Learned estimates of DFT results for known or invented materials (not calculations)

Calculations on the Sb(0001)–WSSe monolayer (Se side down) interface with ML-r2SCAN+rVV10 with HSE06 band edges (remark: this method failed a lab check) yield an electron barrier of 0.8 eV.
With ML-r2SCAN+rVV10, we obtain for Fm-3m Ag(110) on P63mc PbI2(0001) [4H polytype] (remark: this method failed a lab check) a work of separation of 0.5 J/m².
With ML-DFT (r2SCAN), we obtain for amorphous Si60Hf22B18 oxide (remark: a learned potential made the glass) a static dielectric constant of 5.6.
With ML-hybrid DFT (HSE06), we obtain for Y9Bi5O5 (No. 85) a predicted band gap of 0.0 eV.
With ML-DFT (r2SCAN), we obtain for a (112)-oriented ordered Mg0.5Zn0.5Te surface (No. 115) an ionization energy of 5.8 eV.
With ML-r2SCAN+rVV10, we obtain for Sr2Te2Bi3 (R-3m) a predicted band gap of 0.0 eV.
Calculations on Ce2Pr3Ge5H10Ir5 (No. 123) with ML-DFT (r2SCAN) yield a phonon-limited resistivity at 300 K of 48 μΩ cm.
Calculations on La9MgV3Ga2Ru3 (No. 123) with ML-DFT (r2SCAN) yield a predicted band gap of 0.0 eV.
Calculations on amorphous Si61Al34Nb5 oxide with ML-DFT (r2SCAN) (remark: a learned potential made the glass) yield a static dielectric constant of 5.2.
Calculations on Ge and Sn on each other's sites in SnGeP4 (Pbam) (charge: 0) with ML-DFT (r2SCAN) yield an energy to exchange two nearby atoms of 0.3 eV.
Calculations on ordered Sc2Te0.5Se0.5 (No. 11) with ML-DFT (r2SCAN) yield a phonon-limited resistivity at 300 K of 138 μΩ cm.
Calculations on HfB2/ZnSe(110) with ML-DFT (r2SCAN) yield an interface energy of 1.4 J/m².
With ML-r2SCAN+rVV10, we obtain for melt-quenched amorphous Na0.58Pb0.36Mg0.06O0.71 (remark: a learned potential made the glass) a formation energy of -1.6 eV/atom.
With ML-DFT (r2SCAN), we obtain for amorphous Hf78N13Al9 oxide (remark: a learned potential made the glass) a static dielectric constant of 18.
Calculations on ordered W0.5Mo1.5N3 (No. 162) with ML-DFT (r2SCAN) yield a shear modulus of 202 GPa.
Calculations on La3Ta2Cu8Ir4 (No. 123) with ML-DFT (r2SCAN) yield a plasma frequency of 3.1 eV.
Calculations on a rhombohedral AlF3(01-12)/cubic NiMnSb(111) junction with ML-r2SCAN+rVV10 (remark: this method failed a lab check) yield a work of separation of 0.6 J/m².
With ML-r2SCAN+rVV10, we obtain for Au20H10F8O4 (No. 2) an energy of formation of -0.5 eV/atom.
With ML-DFT (r2SCAN), we obtain for a (10-10)-oriented MgSb2O6 surface (No. 162) (from the bulk band edges) an ionization energy of 8.1 eV.
With ML-r2SCAN+rVV10, we obtain for a cubic TiW(100) [bcc (100)]/cubic CaS(100) junction, fit 2 (remark: this method failed a lab check) a work of separation of 1.1 J/m².
Calculations on LiLaS2 (Pna21) with ML-DFT (r2SCAN) yield a hole mass of 1.3 m_e.
With ML-r2SCAN+rVV10, we obtain for a tetragonal GeO2(101)/tetragonal Sr3Ti2O7(001) junction (remark: this method failed a lab check) a work of separation of 0.9 J/m².
With ML-r2SCAN+rVV10, we obtain for Ca2SiAs2 (No. 14) a bulk modulus of 52 GPa.
With ML-DFT (r2SCAN), we obtain for NbIr5 (No. 65) a bulk modulus of 348 GPa.
Calculations on TaV28Ru3O4 (No. 12) with ML-DFT (r2SCAN) yield a predicted band gap of 0.0 eV.
Calculations on a neutral N vacancy in Ca3InN3 (P63/m) (N-rich) with ML-DFT (r2SCAN) yield a defect formation energy of 0.9 eV.
With ML-r2SCAN+rVV10 with HSE06 band edges, we obtain for monolayer MoTe2 on Ag(100) (remark: this method failed a lab check) an electron barrier of 0.5 eV.
Calculations on Gd2MgO2Se2 (No. 162) with ML-DFT (r2SCAN) yield a mean electron mass of 1.6 m_e.
Calculations on the (001) surface of Ta3Mg (Pmma) with ML-DFT (r2SCAN) yield a work function of 3.7 eV.
Calculations on melt-quenched amorphous As0.02Sb0.3Te0.33Se0.35 with ML-hybrid DFT (HSE06) (remark: a learned potential made the glass) yield a predicted gap without tail states of 1.4 eV.
With ML-r2SCAN+rVV10, we obtain for monolayer phosphorene on TaS2 a unrelaxed work of separation of 0.3 J/m².
With ML-r2SCAN+rVV10, we obtain for melt-quenched amorphous In0.45Sb0.52Te0.03 (remark: a learned potential made the glass) a formation energy of 0.0 eV/atom.